Ba2Sn9O13 (space group C2/m); ML-r2SCAN+U; predicted E_g: 1.58 eV
amorphous Al58Ta26Mo10Zr6 oxynitride with 66% N; ML-r2SCAN with HSE06's shift (remark: a learned potential made the glass; this method failed a lab check); predicted Tauc band gap: 3.23 eV
P6_3mc GaN(11-20)/R-3m GeSb2Te4(0001) heterojunction; ML-r2SCAN+rVV10 with HSE06 band edges; ΔE_v (GaN relative to GeSb2Te4): -1.26 eV
amorphous Ba66Ta34 oxide; ML-r2SCAN with HSE06's shift (remark: a learned potential made the glass; this method failed a lab check); predicted Tauc band gap: 4.99 eV